* In3P [C2/c], (021) surface: ML-DFT (r2SCAN) workfunction 3.98 eV
* Ru [P63/mmc], dilute Hf solute: ML-DFT (r2SCAN) solution energy relative to the elemental solute -0.52 eV